These calculated values have been blurred a little, so none is exact

## monoclinic HfO2, substitutional Sc on the Hf sublattice paired with substitutional Ti on the Hf sublattice
approximate HSE06 results
remark: the host may rearrange around Sc_Hf(+1)
association energy for Sc_Hf(+1) + Ti_Hf(+1) → Sc_Hf–Ti_Hf(+2): -0.01 eV

## monoclinic ZrO2, Ca occupying one Zr site paired with Sc occupying one Zr site at nearest-neighbour distance
approximate HSE06 results
binding energy (positive if they attract) (Ca_Zr(-2) + Sc_Zr(-1) → Ca_Zr–Sc_Zr(-3)): -0.14 eV

## wurtzite AlN (P63mc), Be on Al's site next to C on N's site
approximate HSE06 results
neutral-state association energy: 1.26 eV

## 4H-SiC, P at a site normally held by C adjacent to a single B atom replacing C
approximate HSE06 results
complex binding energy for total charge +1: 0.23 eV

## Si-I, one Pt atom in place of a host Si atom immediately neighbouring the H interstitial
approximate HSE06 results
binding energy (Fermi level at mid-gap): 1.72 eV

## CuAu-I ordered InGaAs2, nearest-neighbour configuration of Si occupying one In site and Te occupying one As site, an ordered alloy
approximate HSE06 results
neutral binding energy: -0.6 eV

## α-Al2O3, C_Al-Ca_Al complex
approximate HSE06 results
distance of the +1/0 level below the conduction band: 7.19 eV

## BN (F-43m), vanadium migration by the interstitial mechanism, zinc-blende, charge +2, unpaired electrons: 3
approximate hybrid DFT (HSE06) results
remark: If the spin changes on the way, to 1 unpaired electrons, the barrier in r2SCAN could be as low as 1.42 eV; If the spin changes on the way, to 1 unpaired electrons, the barrier in HSE06 could be as low as 1.44 eV
3D migration barrier: 1.92 eV

## alpha-quartz GeO2 (P3121), nearest-neighbor pair of a Hf_Ge substitution and Al substituting for Ge
approximate HSE06 results
E_B (neutral): -0.01 eV

## wurtzite GaN (P63mc), complex of a vacant Ga site and the Cd_Ga substitutional defect at nearest-neighbour separation
approximate HSE06 results
remark: Cd_Ga–v_Ga(0) can rearrange into a lower defect; the host may rearrange around Cd_Ga–v_Ga(0); Cd_Ga–v_Ga can rearrange into a lower defect
transition level above valence band (0/-2): 2 eV

## monoclinic Ga2O3, 1NN complex of substitutional C on the O site with one Al atom in place of a host Ga atom
approximate HSE06 results
(-1/-2) level measured from the valence band maximum: 4.06 eV

## rock-salt MgO, nearest-neighbour pair of one Al atom in place of a host Mg atom and the N_O substitutional defect
approximate HSE06 results
binding energy (attraction positive) for Al_Mg(+1) + N_O(+1) → Al_Mg–N_O(+2): -0.24 eV

## ZnSe (F-43m), Sb migration by the interstitial mechanism, zinc-blende, charge +3
approximate r2SCAN results
migration barrier (in all three dimensions): 0.42 eV